According to ML-r2SCAN meta-GGA, ZrIrPdMg intermetallic (I-4m2, No. 119) has a density of states at the Fermi energy of 0.320 per eV per atom.
At the ML-r2SCAN meta-GGA level, TiHfZn4 (Pmmm) shows a universal elastic anisotropy index of 0.263.